According to ML-HSE06 with spin–orbit coupling, the Zn0.1875Mg0.8125Se0.6875Te0.3125/Al0.8125Ga0.1875As0.75Sb0.25 heterojunction on a (001) GaAs substrate (remark: this method failed a lab check) has a hole barrier from the first layer into the second of -0.93 eV.

At the ML-r²SCAN level, the (110) face of K2Sr2S3O12 [P213, No. 198] shows an ionization energy of 6.07 eV.

At the ML-r²SCAN level, the (100) face of Nb6TlO17 [C2/m, No. 12] shows a surface energy of 0.63 J/m2.

According to ML-r2SCAN+rVV10, Ge3H2AgN3O3 [P21/c, No. 14] has a shear modulus of 24.3 GPa.

At the ML-r²SCAN level, Mn5OsGa6 [Immm, No. 71] shows a phonon-limited resistivity at 300 K of 49 μΩ cm.

According to ML-r²SCAN, amorphous Si0.56Al0.33Ti0.11O1.835 (remark: a learned potential made the glass) has a formation energy of -2.99 eV/atom.

At the ML-r²SCAN level, RhNi on amorphous HfO2 (remark: a learned potential made the glass) shows a unrelaxed work of separation of 1.93 J/m².

At the ML-r2SCAN with HSE06 band edges level, Ge-site Ga in Ag2GeO3 [P212121, No. 19] (remark: further charges may be stable) shows a transition level above valence band (0/-1) of 0.50 eV.